Machine-learning estimates, not calculations

zinc-blende SiGe in F-43m, Na_Ge-Sn_Ge complex, an ordered alloy by ML-HSE06 → fixed-charge binding energy for Na_Ge(+1) + Sn_Ge(0) → Na_Ge–Sn_Ge(+1) 0.25 eV
rhombohedral LaAlO3 in R-3c, boron at a lanthanum site next to tungsten in place of one lanthanum atom by surrogate HSE06 (remark: shallow levels aren't counted) → (-1/-2) level measured from the valence band maximum 4.43 eV
rutile SnO2, 1NN complex of a single Ni interstitial with the C-on-O substitution by surrogate HSE06 → binding energy of the complex formed via C_O(+5) + Ni_i(+2) → C_O–Ni_i(+7) -2.67 eV
diamond cubic Si in Fd-3m, B-on-Si substitution with Ag substituting for Si as its nearest neighbour by ML-HSE06 → binding energy for Ag_Si(+1) + B_Si(-1) → Ag_Si–B_Si(0) 0.64 eV